Y₂CuMo₂O₁₄Te₂ (010) surface (P1̄) by ML-r²SCAN => estimated band gap at the surface 1.58 eV
Ge₅Bi (P6/mmm) by ML-r²SCAN => E_form (SOC) 0.16 eV atom⁻¹
ScOCl (Pmmn) by ML-r2SCAN+U+rVV10 => widest phononic band gap 8 cm-1
AgZnSe₂ (P6̄m2) by ML-r²SCAN => solar absorptivity of the opaque material 60.4 %
V₄Ag₂Ba₃ (Cmc2₁) by ML-r2SCAN+rVV10 => width of the hyperbolic frequency range 0.000 eV
AgOF (P1̄) by ML-r²SCAN => highest LO phonon frequency at Γ 1329 cm-1
Ca₈Cu₁₆Ge₈Bi₇O (P2) by ML-r²SCAN => interband ε_2 at 0.5 eV 48
Bi₄Sc₅Te (R3̄m) by ML-r²SCAN => interband ε_2 at 1.5 eV 15.1
Pd₅Nb₇Ti₇Zr (P3̄m1) by ML-r²SCAN => E_form (SOC) -0.30 eV atom⁻¹
FeRuCr2S6 (R3) by ML-r2SCAN+U => negative ratio of transverse to axial strain 0.269
Ir₆SrSiAs₃ (P6̄m2) by ML-r²SCAN => reflectivity (550 nm) 48.3 %
GaC5 (Cm) by an ML model of an independent-particle absorption spectrum (r2SCAN, shifted to HSE06's gap) => refractive index n (λ = 589 nm) 2.89
In₂SrS₂Se₂ (Cccm) by ML-r2SCAN+rVV10 => estimated change in the smallest direct energy gap per unit volumetric strain -1.23 eV
LuGdBa₃S₆ (R3̄c) by ML-r2SCAN+rVV10 => ΔE to next CB (same spin) 0.01 eV
HfScAgS₄ (Imma) by ML-r2SCAN shifted to the HSE06 gap => n (E ∥ c, λ = 589 nm) 3.01
Ag₂ZnLa₅ (I4/mcm) by ML-r²SCAN => magnetization M 0.055 Bohr magnetons per atom